Surrogate-model predictions

formula; functional; remark; W_sep [J m⁻²]
P4/mmm PdHg(101) on C2/c Nb2O5(100); ML-r²SCAN+rVV10; this method failed a lab check: work of separation; 0.76
tetragonal CuGaSe₂(101)/NaCl-type KI(110); ML-r²SCAN+rVV10; -; 0.33
Fm-3m SrO(100) on I4/mmm XeF2(101); ML-r²SCAN+rVV10; -; 0.48
monoclinic MoO₂(100)/cubic TlBr(110); ML-r²SCAN+rVV10; this method failed a lab check: work of separation; 0.69
tetragonal NbRu(101)/tetragonal TaP(001); ML-r²SCAN+rVV10; -; 4.87
P-3m1 Sb2Te(0001) on R-3m Ti5Al2C3(0001); ML-r²SCAN+rVV10; -; 2.54
Cmcm CaAg(010) on R-3c GaF3(01-12); ML-r²SCAN+rVV10; this method failed a lab check: work of separation; 1.73
Sr(111) deposited on LaAlO₃(11−20) (rhombohedral perovskite structure); ML-r²SCAN+rVV10; this method failed a lab check: a work of adhesion's change between two substrates; 0.92
cubic ZrN(100)/trirutile MgSb₂O₆(100); ML-r²SCAN+rVV10; this method failed a lab check: work of separation; 3
orthorhombic PtF₄(100)/rhombohedral MoS₂(0001); ML-r²SCAN+rVV10; -; 0.49
cubic Laves phase MgCu₂(100)/rhombohedral NaTmS₂(10-14); ML-r²SCAN+rVV10; this method failed a lab check: work of separation; 1.18
P63/mmc Pm(0001) on Pa-3 RuTe2(100); ML-r²SCAN+rVV10; this method failed a lab check: work of separation; 2.51
α-GaF₃(10-14)/rhombohedral IrF₃(10-14); ML-r²SCAN+rVV10; -; 2.74
CuAu-type NbIr(101)/zircon-type ZrSiO₄(110); ML-r²SCAN+rVV10; this method failed a lab check: work of separation; 1.78
tetragonal TiH₂(101)/tetragonal Sn(100); ML-r²SCAN+rVV10; -; 1.29
hexagonal Ru₇B₃(0001)/hexagonal LaSeF(0001); ML-r²SCAN+rVV10; this method failed a lab check: work of separation; 1.34